Machine-learning estimates, not calculations

| Compound | Space group | Case | Method | Result |
|---|---|---|---|---|
| ordered Hf0.5Zr0.5O2 | Pc | Al-vacancy pair (Al_Zr–V_Hf), atomically ordered alloy | ML-HSE06 | binding energy (Al_Zr^- + V_Hf^0 → (Al_Zr–V_Hf)^-, > 0 is attractive) 0.83 eV |
| c-Si | - | O-S pair (O_Si–S_Si) | ML-estimated HSE06 | binding energy (neutral pair from neutral constituents, > 0 is attractive) 2.82 eV |
| HfO2 | Pca21 | interstitial Co next to interstitial O | ML-predicted HSE06 | binding energy (Co_i^2+ + O_i^2- → (Co_i–O_i)^0, > 0 is attractive) 1.13 eV |
| rhombohedral LaAlO3 | R-3c | Mo on Al's site next to Sr on La's site | ML-predicted HSE06 | binding energy (Mo_Al^0 + Sr_La^- → (Mo_Al–Sr_La)^-, > 0 is attractive) 0.1 eV |
| ZnGaInO4 | P2/m | B-Si pair (B_Ga–Si_Ga), atomically ordered alloy | surrogate HSE06 | binding energy (neutral pair from neutral constituents, > 0 is attractive) 0.19 eV |
| 4H-SiC | P6_3mc | P-Te pair (P_C–Te_Si) | ML-estimated HSE06 | binding energy (Fermi energy at the valence band edge, > 0 is attractive) -1.21 eV |
| sphalerite (ZnS) | - | Mg-Si pair (Mg_Zn–Si_Zn) | ML-HSE06 | binding energy (Mg_Zn^0 + Si_Zn^2+ → (Mg_Zn–Si_Zn)^2+, > 0 is attractive) 0.11 eV |
| 2H-WSe2 | P63/mmc | Hf on W's site next to a vacancy of Se | estimated HSE06 | binding energy (Hf_W^2- + V_Se^0 → (Hf_W–V_Se)^2-, > 0 is attractive) 0.32 eV |
| tetragonal rutile SnO2 | - | defect pair of a rhenium atom occupying a tin lattice site and an oxygen vacancy defect | surrogate HSE06 | binding energy (Re_Sn^+ + V_O^0 + e⁻ → (Re_Sn–V_O)^0, > 0 is attractive) 0.4 eV |
| beta-Ga2O3 | C2/m | Ga-O pair (Ga_i–O_i) | ML-predicted HSE06 | binding energy (Fermi energy at the conduction band edge, > 0 is attractive) 2.37 eV |
| alpha-Al2O3 | R-3c | interstitial H next to interstitial vanadium (V, which isn't a vacancy) | ML-predicted HSE06 | binding energy (H_i^0 + vanadium_i^+ → (H_i–vanadium_i)^+, > 0 is attractive) 1.89 eV |
| alpha-quartz SiO2 | P3_221 | Mg-Sc pair (Mg_Si–Sc_Si) | surrogate HSE06 | binding energy (Mg_Si^0 + Sc_Si^- → (Mg_Si–Sc_Si)^-, > 0 is attractive) 1.7 eV |